# Values estimated by a neural network for materials that may not exist (not simulated directly)

[ML-HSE06] CaCu3(P2O7)2 (space group No. 14): electronic permittivity = 3.0
[ML-r²SCAN] ZrC in contact with BeTe (001): interface energy = 0.4 J/m²
[ML-r²SCAN] Cs5Ge2TeS6 (space group C2/m), (100) surface, from the bulk band edges: ionization potential = 3.5 eV
[ML-r2SCAN+rVV10] TaC (100)/monolayer WSi2N4: unrelaxed work of separation = 0.4 J/m²